Crystal	Symmetry	Method	Result
LaBi₂O₆	P3̄1m, No. 162	ML-r2SCAN	atomization energy per atom 4.53 eV atom⁻¹
Ta₈BN₇	P4/n, No. 85	ML-r2SCAN	specific isochoric heat capacity cv at T = 298 K 0.196 J/g·K